Learned estimates of DFT results for real and hypothetical materials (not simulated directly).

ML-r2SCAN+U+rVV10 run on Rb3Ba2Cl7 [Pmma, no. 51] (remark: without LO-TO splitting) finished: top optical phonon = 215 cm⁻¹
ML-DFT-r2SCAN run on Sn2PdScO6 [P21/c, no. 14] (remark: without LO-TO splitting) finished: top optical phonon = 678 cm⁻¹